compound  space group  functional  ρλ along the most favorable axis [×10⁻¹⁶ Ω m²]
monoclinic Ca<sub>2</sub>IrPdIn<sub>4</sub>  P2/m  ML-r2SCAN  13.5
trigonal Sb<sub>2</sub>Au<sub>6</sub>In  P-3m1  ML-r2SCAN  14.0